formula  symmetry  method  shear modulus [GPa]
LaAgCo2O4  P-3m1  ML-r2SCAN+U  25
Cr5GeB2  I4/mcm, #140  ML-r²SCAN  136